Estimated by a model fitted to DFT

{"compound": "potassium arsenide (0001) (P63/mmc)/gallium nitride (111)A (F-43m)", "method": "ML-r²SCAN+rVV10", "W_sep [J m⁻²]": 0.92}
{"compound": "ruthenium disulfide (100) (Pa-3)/zinc silicon arsenide (100) (I-42d)", "method": "ML-r²SCAN+rVV10", "W_sep [J m⁻²]": 1.04}
{"compound": "Im-3m Mo(110) on I4/mmm Dy2O2Te(101)", "method": "ML-r²SCAN+rVV10", "remark": "this method failed a lab check: work of separation", "W_sep [J m⁻²]": 1.72}
{"compound": "Cmcm LaRh(010) on P63mc GaN(10-10)", "method": "ML-r²SCAN+rVV10", "remark": "this method failed a lab check: work of separation", "W_sep [J m⁻²]": 1.94}
{"compound": "chromium sulfide bromide (001) (Pmmn)/Te3SeO8(001) (P-1)", "method": "ML-r²SCAN+rVV10", "W_sep [J m⁻²]": 0.19}
{"compound": "magnesium silicon arsenide (100) (I-42d)/alumina(11-23) (R-3c)", "method": "ML-r²SCAN+rVV10", "W_sep [J m⁻²]": 1.81}
{"compound": "ThIr5(11-21) (P6/mmm)/carbon(111) (Fd-3m)", "method": "ML-r²SCAN+rVV10", "remark": "this method failed a lab check: work of separation", "W_sep [J m⁻²]": 4.75}
{"compound": "Ti2GaN(0001) (P63/mmc)/lithium antimonide (110) (Fm-3m)", "method": "ML-r²SCAN+rVV10", "remark": "this method failed a lab check: work of separation", "W_sep [J m⁻²]": 2.17}
{"compound": "VTc(100) (Pm-3m)/yttrium disilicide (101) (I41/amd)", "method": "ML-r²SCAN+rVV10", "W_sep [J m⁻²]": 4.74}
{"compound": "calcium hydride iodide (001) (P4/nmm)/magnesium germanium arsenide (100) (I-42d)", "method": "ML-r²SCAN+rVV10", "W_sep [J m⁻²]": 0.17}
{"compound": "Im-3m W(111) on P42/mnm SnO2(100)", "method": "ML-r²SCAN+rVV10", "remark": "this method failed a lab check: work of separation", "W_sep [J m⁻²]": 3.12}
{"compound": "Pd(001) on Ti-ended Ti3SiC2(0001) (312 MAX structure)", "method": "ML-r²SCAN+rVV10", "remark": "this method has passed no lab check, and failed one on pairs that react", "W_sep [J m⁻²]": 5.82}
{"compound": "YPd3(111) (Pm-3m)/Ti3AlN(100) (Pm-3m)", "method": "ML-r²SCAN+rVV10", "W_sep [J m⁻²]": 3.08}
{"compound": "Al(001) on MgF2(101) (rutile structure)", "method": "ML-r²SCAN+rVV10", "remark": "this method failed a lab check: a work of adhesion's change between two substrates", "W_sep [J m⁻²]": 0.34}
{"compound": "boron phosphide (111)B (F-43m)/scandium chloride (0001) (R-3)", "method": "ML-r²SCAN+rVV10", "W_sep [J m⁻²]": 0.22}
{"compound": "Ba2Nb5O9(001) (P4/mmm)/LiRhO2(10-14) (R-3m)", "method": "ML-r²SCAN+rVV10", "remark": "this method failed a lab check: work of separation", "W_sep [J m⁻²]": 2.12}
{"compound": "SrPd5(10-10) (P6/mmm)/Ti5Se4(110) (I4/m)", "method": "ML-r²SCAN+rVV10", "W_sep [J m⁻²]": 2.31}
{"compound": "nickel(100) (Fm-3m)/TaRu(101) (P4/mmm)", "method": "ML-r²SCAN+rVV10", "W_sep [J m⁻²]": 4.94}
{"compound": "NaMgAs(001) (P4/nmm)/osmium diantimonide (110) (Pnnm)", "method": "ML-r²SCAN+rVV10", "W_sep [J m⁻²]": 0.65}
{"compound": "palladium diarsenide (111) (Pa-3)/lanthanum oxytelluride (102) (I4/mmm)", "method": "ML-r²SCAN+rVV10", "remark": "this method failed a lab check: work of separation", "W_sep [J m⁻²]": 0.94}
{"compound": "strontium titanate (110) (Pm-3m)/barium peroxide (001) (I4/mmm)", "method": "ML-r²SCAN+rVV10", "W_sep [J m⁻²]": 0.63}
{"compound": "Fd-3m ScNi2(111) on F-43m InSb(111)A", "method": "ML-r²SCAN+rVV10", "remark": "this method failed a lab check: work of separation", "W_sep [J m⁻²]": 2.28}
{"compound": "Fe3Al2Si4(010) (Cmcm)/Nb2Se(001) (C2/m)", "method": "ML-r²SCAN+rVV10", "W_sep [J m⁻²]": 1.55}
{"compound": "titanium silicon carbide (0001) (P63/mmc)/TiTc(110) (Pm-3m)", "method": "ML-r²SCAN+rVV10", "W_sep [J m⁻²]": 4.87}
{"compound": "aluminum arsenide (110) (F-43m)/zinc indium selenide (100) (I-4)", "method": "ML-r²SCAN+rVV10", "W_sep [J m⁻²]": 0.62}
{"compound": "cesium tellurium bromide (111) (Fm-3m)/BaMg2P2(0001) (P-3m1)", "method": "ML-r²SCAN+rVV10", "W_sep [J m⁻²]": 0.42}
{"compound": "niobium nitride (10-10) (P-6m2)/zirconium dihydride (101) (I4/mmm)", "method": "ML-r²SCAN+rVV10", "W_sep [J m⁻²]": 2.68}
{"compound": "P63/mmc Mg(0001) on Fd-3m LaRu2(100)", "method": "ML-r²SCAN+rVV10", "W_sep [J m⁻²]": 2.32}
{"compound": "Al(001) on ZrSi2(001) (C49 structure)", "method": "ML-r²SCAN+rVV10", "remark": "this method has passed no lab check, and failed one on pairs that react", "W_sep [J m⁻²]": 2.29}
{"compound": "gold(111) (Fm-3m)/LaPb3(110) (Pm-3m)", "method": "ML-r²SCAN+rVV10", "W_sep [J m⁻²]": 1.85}
{"compound": "zirconium silicon selenide (001) (P4/nmm)/SrSn(010) (Cmcm)", "method": "ML-r²SCAN+rVV10", "W_sep [J m⁻²]": 0.83}
{"compound": "K3OI(100) (Pm-3m)/antimony telluride (0001) (R-3m)", "method": "ML-r²SCAN+rVV10", "W_sep [J m⁻²]": 0.65}